{"compound": "Mg2Zr5Sc3N10", "space_group": "Cmmm", "method": "ML-r2SCANh", "V/N [Å3/atom]": 11}
{"compound": "NaInO2 (sodium indate)", "space_group": "R-3m, rhombohedral", "method": "ML-r2SCAN shifted to the HSE06 gap", "ordinary refractive index at 589 nm": 1.9}
{"compound": "PtPd2", "space_group": "I41/amd, tetragonal", "method": "ML-DFT (r2SCAN)", "Im ε_inter at ħω = 5 eV": 4.4}
{"compound": "ordered Zn0.5Cd0.5S", "space_group": "R-3m, rhombohedral", "method": "ML-hybrid DFT (HSE06)", "estimated Eg (with SOC) [eV]": 1.3}
{"compound": "LaRhTe3", "space_group": "Cmc21", "method": "ML-DFT (r2SCAN)", "Fermi-surface rms average of vF [×10⁵ m/s]": 2.7}
{"compound": "Zr3Nb6SbPd2", "space_group": "P4mm, tetragonal", "method": "ML-DFT (r2SCAN)", "reflectance at a wavelength of 550 nm [%]": 59}
{"compound": "Sn3Zn2CaO6", "space_group": "I-42d, tetragonal", "system": "absolute temperature 300 K", "method": "ML-DFT (r2SCAN)", "heat-carrier mean free path (median) [nm]": 29}
{"compound": "P6/mmm NbAu2(11-20) on P-3m1 CaZn2As2(0001)", "method": "ML-r2SCAN+rVV10 with HSE06 band edges", "remark": "this method failed a lab check", "p-SBH [eV]": 0.4}
{"compound": "V(110) in contact with Ga2O3(010) (β-gallia type)", "method": "ML-r2SCAN+rVV10", "vertical distance across the interface [Å]": 1.2}
{"compound": "W8ThCa2O20", "space_group": "I422, tetragonal", "method": "ML-DFT (r2SCAN)", "frequency ω of the strongest infrared-active mode [cm⁻¹]": 514}
{"compound": "CoMgLa2", "space_group": "C2/m, monoclinic", "method": "ML-DFT (r2SCAN)", "reflectance at a wavelength of 550 nm [%]": 56}
{"compound": "Ti5NbNi6", "space_group": "Immm", "method": "ML-DFT (r2SCAN)", "Im ε_inter at ħω = 1.5 eV": 20}